Surrogate-model predictions

{"formula": "diamond (C)", "case": "Na_i interstitial beside a Sn_C substitution", "xc": "estimated HSE06", "complex binding energy for total charge +1 [eV]": 0.03}
{"formula": "monoclinic ZrO2", "case": "interstitial vanadium next to a substitutional tellurium impurity at the oxygen site", "xc": "ML-estimated hybrid DFT (HSE06)", "binding energy (positive if they attract) (Te_O(+2) + vanadium_i(+3) → Te_O–vanadium_i(+5)) [eV]": -0.47}
{"formula": "hafnon (HfSiO4)", "case": "Mo on Si's site next to Si on Hf's site", "xc": "ML-HSE06", "binding energy (positive if they attract) (Mo_Si(+1) + Si_Hf(0) → Mo_Si–Si_Hf(+1)) [eV]": 0.77}
{"formula": "zinc-blende SiC", "case": "Au on C's site next to interstitial H", "xc": "estimated HSE06", "binding energy (positive if they attract) (Au_C(0) + H_i(+1) → Au_C–H_i(+1)) [eV]": 1.27}